# Predictions of a model fitted to DFT for materials that may not exist

## monoclinic V$_2$Zn$_2$Se$_7$ (Cm)
ML-r²SCAN+U results
enthalpy of formation: -0.64 eV atom⁻¹